MgF₂ (100) [P4₂/mnm]/Ca₄As₂O (001) [I4/mmm]
functional: ML-r²SCAN+rVV10 with HSE06 band edges
valence band discontinuity ΔEv (positive if higher in MgF₂): -6.46 eV